Machine-learning estimates, not calculations

## Nb2C(100) covered by Ti6O(0001)
ML-estimated r²SCAN+rVV10 results
work of separation: 4.54 J/m²

## P4/nmm ZrSiS(001) on Pnma Ca2GeO4(100)
ML-estimated r²SCAN+rVV10 results
remark: this method failed a lab check: work of separation
work of separation: 0.42 J/m²

## ZnGa2Se4(100) covered by Cu2ZnGeSe4(001)
ML-estimated r²SCAN+rVV10 results
work of separation: 0.32 J/m²

## Pm-3m PrB6(111) on P-4m2 AlGaAs2(100) [zincblende (110)]
ML-estimated r²SCAN+rVV10 results
remark: this method failed a lab check: work of separation
work of separation: 0.89 J/m²

## V2B3(010) covered by YH2(111)
ML-estimated r²SCAN+rVV10 results
work of separation: 2.73 J/m²

## MoSi2(001) covered by TaNi2(112)
ML-estimated r²SCAN+rVV10 results
work of separation: 4.97 J/m²

## Pt3Si(110) covered by NbRh3(100)
ML-estimated r²SCAN+rVV10 results
work of separation: 4.76 J/m²

## Nd2O3(01-11) covered by TiB2(10-11)
ML-estimated r²SCAN+rVV10 results
remark: this method failed a lab check: work of separation
work of separation: 1.67 J/m²

## Ir(111) on Si3N4(0001) (β-silicon nitride structure)
ML-estimated r²SCAN+rVV10 results
remark: this method failed its lab check
work of separation: 2.88 J/m²

## Fm-3m Au(111) on Pnma CaTiO3(010)
ML-estimated r²SCAN+rVV10 results
remark: this method failed a lab check: work of separation
work of separation: 0.9 J/m²

## CaIn2P2(0001) covered by c-BN(110)
ML-estimated r²SCAN+rVV10 results
work of separation: 1.01 J/m²

## Pnma YFeO3(001) on Immm RbO(011)
ML-estimated r²SCAN+rVV10 results
work of separation: 0.48 J/m²